A fitted model's guesses for possibly hypothetical materials:

Formula  Theory  Closest atomic contact across the interface [Å]
Fd-3m ZnAl<sub>2</sub>O<sub>4</sub> (100)/Fd-3m Ge (110) interface  ML-r²SCAN+rVV10  1.85
P6<sub>3</sub>mc AlN (10-10)/Pnma K<sub>2</sub>SO<sub>4</sub> (100) interface  ML-r²SCAN+rVV10  1.93
Fm-3m CoSi<sub>2</sub> (111)/F-43m InSb (110) interface  ML-r²SCAN+rVV10  2.56
Pm-3m HoHg (111)/R-3m YOF (0001) interface  ML-r²SCAN+rVV10  2.27
P4<sub>2</sub>/mnm GeO<sub>2</sub> (100)/Cmcm InI (010) interface  ML-r²SCAN+rVV10  2.85
Pnma TiSi (210)/Fm-3m LaSe (100) interface  ML-r²SCAN+rVV10  2.73
I4/mmm In (001)/I-42d CuBSe<sub>2</sub> (103) interface  ML-r²SCAN+rVV10  2.47
R-3c LaCuO3(10-14) on Pnma YScO3(100)  ML-r²SCAN+rVV10  1.97